Learned estimates of DFT results

Calculations on tetragonal K₂PbTeBr₂ (I4/mmm) with ML-r²SCAN+rVV10 yield an incompressibility of 23.1 GPa. With ML-r²SCAN, we obtain for a CoAl/AlGaSb₂(001) Schottky contact a specific interface energy γi of 1.23 J/m^2. With ML-r²SCAN+rVV10 with HSE06 band edges, we obtain for CaZn₂P₂(0001) covered by Bi(01-12) (remark: this method failed a lab check) an electron barrier height of 1.14 eV. With ML-r²SCAN+rVV10, we obtain for Cs3LiSn3S3O2 (P-3m1) an estimated bandgap energy of 1.73 eV. Calculations on monoclinic Ho₄Th₄Si₄Ge₇ (P2/m) with ML-PBEsol yield an elastic shear modulus of 58 GPa. Calculations on monolayer MoSi2N4 on Zn(0001) with ML-r²SCAN+rVV10 yield a Wad (unrelaxed) of 0.37 J/m^2. With ML-r²SCAN+rVV10, we obtain for tetragonal K₂NaCoH₆ (P4/mmm) an elastic shear modulus of 20.9 GPa. Calculations on hexagonal Lu₂Fe₆CoB₃ (P6/mmm) with ML-r²SCAN yield an incompressibility of 165 GPa. With ML-r²SCAN, we obtain for orthorhombic K₃PdAl (Cmmm) an incompressibility of 9.1 GPa. Calculations on arsenic substituting for germanium in triclinic Ge₇Si₂₅ (P1) with ML-DD-RSH-CAM (remark: further charges may be stable) yield an ε(0/−) − Ev of 1.33 eV. Calculations on the orthorhombic Y₃AsS₂(101) surface (Immm) with ML-r²SCAN yield a work function Φ of 2.47 eV. Calculations on In3AlS4 (Pm) (temperature: 300) with ML-r²SCAN+rVV10 yield an average LTC at room temperature excluding isotope scattering, from r2SCAN Boltzmann transport calculations of 4.2 W m⁻¹ K⁻¹. Calculations on monolayer HfS2 on Pb(100) with ML-r²SCAN+rVV10 yield a Wad (unrelaxed) of 0.41 J/m^2. With ML-r²SCAN, we obtain for monoclinic Ni₄Ag₂Si₇ (C2/m) an ωp of 4.21 eV. Calculations on orthorhombic CdAl₄As₄Se (Cmcm) with ML-HSE06+D3 yield a formation energy per atom of -0.57 eV atom⁻¹. Calculations on the (0001) surface of In2O3 (R-3c) with ML-r²SCAN yield an energy of chlorine adsorption with the regularized-restored SCAN (r²SCAN) functional of 0.60 eV.